These calculated values have been blurred a little, so none is exact.

The short answer is that the approximate r2SCAN (Ansatz, on VASP's structure) segregation energy E_seg from the bulk for As_Si at the a-Ti0.50Si0.50/Si contact (sample 11, plane 1, site 3, neighbours: 6 Ti, 2 Si) is about -1.1 eV.
Within approximate HSE06, the complex binding energy (neutral defects, isolated defects minus complex) for copper at the gallium position complexed with silicon at the gallium position in zinc-blende GaAs comes to about 1.71 eV.
Result for Sb in place of As at the interface of Al0.5Ga0.5As on GaAs(001) (1.56×10¹⁴ per cm²), approximate HSE06 level, interface segregation energy with respect to a bulk-like site in Al0.5Ga0.5As: -0.14 eV.
We report the approximate HSE06 + SOC VBO (first layer − the second layer) for the InxAl1−xAs (x = 0.1875)/GaAs1−xSbx (x = 0.1875) interface, coherently strained to (001)-oriented GaAs0.8125Sb0.1875 as -0.65 eV.
Estimated ΔE (main interface site → interstitial site in Ge interior) for interstitial copper at the interface of germanium grown on (001)-oriented Si0.25Ge0.75 (1.59 × 10¹⁴ atoms per square centimeter) (remark: another sort of site lies lower; the alloy is an ordered stand-in) (approximate HSE06): 0.1 eV.
Within approximate HSE06, the metastable charge-state transition level (0/-) referenced to the VBM for Ca on Zr's site next to interstitial H in monoclinic ZrO2 (P21/c) comes to about 0.10 eV.
For aluminum at the zinc position complexed with indium at the zinc position in zinc-blende ZnSe, we find the approximate HSE06 metastable charge-state transition level (2+/+) under the CBM to be about 0.4 eV.
Evaluating the 3D migration barrier for H migration by the interstitial mechanism in ZrO2 (P42/nmc, tetragonal, charge +1) with approximate HSE06 gives about 0.78 eV.
If you need the lowest calculated energy vs. the NN pair (charge -1, separation 4.5 Å) for boron at the gallium position complexed with magnesium at the gallium position in wurtzite GaN, approximate r²SCAN gives about 0.1 eV.
For the interface segregation energy with respect to a bulk-like site in AlAs for B in place of Al or Ga at the interface of AlAs on GaAs(001) (0.78×10¹⁴ per cm²), the approximate r²SCAN value is about -0.14 eV.
For reference, the approximate r²SCAN complex binding energy ((Nb_Zr–V_Zr)^+ from Nb_Zr^+ + V_Zr^0, isolated defects minus complex) for niobium at the zirconium position complexed with a zirconium monovacancy in m-ZrO2 (remark: the host may rearrange around Nb_Zr–v_Zr(+1); the host may rearrange around v_Zr(0); v_Zr can rearrange into a lower defect) is 0.15 eV.
The charge-state transition level (+/-) referenced to the VBM that approximate r²SCAN assigns to silicon at the aluminum position in zinc-blende AlAs (F-43m, cubic) (remark: at or just beyond a band edge in HSE06) is about 2.15 eV.
